Estimates, from a fitted model

ML-estimated coefficient of thermal conductivity [W/(m K)]:
TaTl3Se4 0.339
ZnSiSb2 12.8
In8SbAs7 8.3
DyPdSb 2.37
K4SrRe2F14 1.11
SrSi7As10 2.91
PdSbSc0.5Ti0.5 4.21
Yb2TeS2 (#139) 1.67
Ba4Zr3Se10 0.68
NaV4O8 2.79
OsHg2 16.7
PdSiTe3 1.76
K4Cd2SiP4 1.40
TiCoBi 13.6
CsLaSi2O6 1.59
EuTiSe3 0.82